| Compound | Theory | Remark | Formation energy [eV/atom] |
|---|---|---|---|
| a-Ge23Sb15Te47Se15 | ML-r2SCAN+D3 | a learned potential made the glass | -0.01 |
| amorphous As79Ta21 oxide | ML-r²SCAN | a learned potential made the glass | -2.08 |
| a-Si0.46Ta0.31Sr0.23O1.73N0.13 | ML-r²SCAN | a learned potential made the glass | -2.91 |
| a-Si17S25Se58 | ML-r2SCAN+D3 | a learned potential made the glass | -0.21 |
| a-Ge7Sb6Te87 | ML-r2SCAN+D3 | a learned potential made the glass | 0.09 |
| amorphous As27Sb14Se51S8 | ML-r2SCAN+D3 | a learned potential made the glass | -0.08 |
| a-Se16Ga15S29Te40 | ML-r2SCAN+D3 | a learned potential made the glass | -0.17 |
| amorphous Sb24Ge12Se49Ga15 | ML-r2SCAN+D3 | a learned potential made the glass | -0.27 |
| a-Si0.46La0.3Sc0.24O0.976N0.503 | ML-r²SCAN | a learned potential made the glass | -2.69 |
| a-Si0.67Ta0.31Al0.02O1.281N0.576 | ML-r²SCAN | a learned potential made the glass | -2.24 |
| a-Te0.78La0.22O1.594N0.197 | ML-r²SCAN | a learned potential made the glass | -1.76 |
| amorphous 57.5Al2O3-22.6La2O3-8.5Y2O3-11.3SiO2 (mol%) | ML-r²SCAN | a learned potential made the glass | -3.34 |
| amorphous Si48Al27Ta25 oxide | ML-r²SCAN | a learned potential made the glass | -2.95 |
| a-Si0.43Al0.28Y0.21La0.08O1.447N0.179 | ML-r²SCAN | a learned potential made the glass | -3.01 |
| amorphous Ge28Ga19Si5Se48 | ML-r2SCAN+D3 | a learned potential made the glass | -0.27 |
| amorphous As31S69 | ML-r2SCAN+D3 | a learned potential made the glass | -0.02 |
| amorphous 92.5SiO2-7.5La2O3 (mol%) | ML-r²SCAN | a learned potential made the glass | -3.03 |
| a-As22Sb5Se51Te22 | ML-r2SCAN+D3 | a learned potential made the glass | 0.01 |
| a-Si0.97Al0.03O1.84N0.097 | ML-r²SCAN | a learned potential made the glass | -2.80 |
| amorphous As41Sc36Ta23 oxynitride with 35% N | ML-r²SCAN | a learned potential made the glass | -2.12 |
| a-Si0.44Al0.38Ta0.11Y0.07O0.953N0.584 | ML-r²SCAN | a learned potential made the glass | -2.27 |
| amorphous La74Mg23Ti3 oxide | ML-r²SCAN | a learned potential made the glass | -3.24 |
| amorphous 74.6SiO2-21.8SrO-3.6Ta2O5 (mol%) | ML-r²SCAN | a learned potential made the glass | -3.01 |
| amorphous 38.1Al2O3-26.5La2O3-12.4Ta2O5-23SiO2 (mol%) | ML-r²SCAN | a learned potential made the glass | -3.30 |